Compound & Space group & Theory & Shear modulus of elasticity [GPa] \\
\hline
ZrCoRhSn & Cmm2, No. 35 & ML-r2SCAN & 73 \\